A fitted model's guesses for materials that may not exist:

We ran ML-DFT (r2SCAN) on Na4SiO4 (space group P-421c) (at 300 K) and found that its median lifetime (heat carriers) is 4.13 ps.